NaZnN (P213) by ML-r2SCAN -> D<sub>calc</sub> 4.18 g/cc
monoclinic BaCu<sub>3</sub>Sb<sub>2</sub> (No. 12) by ML-r2SCAN -> imaginary part of the interband dielectric function at 3 eV 12.8